Ir3Ru3La2B4 (P6/mmm)
functional: ML-r2SCAN
shear modulus: 121 GPa